Surrogate-model predictions for real and hypothetical materials.

[ML-r²SCAN+rVV10] TaSe2/ML GeS junction: unrelaxed work of separation = 0.33 J/m²
[ML-r²SCAN+rVV10] IrO2(110)/ML MoSSe (S side down) junction: unrelaxed work of separation = 0.52 J/m²
[ML-r²SCAN+rVV10] In(101)/ML GeS junction: unrelaxed work of separation = 0.49 J/m²
[ML-r²SCAN+rVV10] In(001)/ML WSSe (Se side down) junction: unrelaxed work of separation = 0.38 J/m²